Approximate values from a learned model for possibly hypothetical materials

We ran ML-DFT (r2SCAN) on CaCuPd in R-3m and found that its shear modulus is 33.3 GPa.
When Cu3K2F8 in R-3m, #166 is calculated with ML-DFT (r2SCAN), the shear modulus is 15.7 GPa.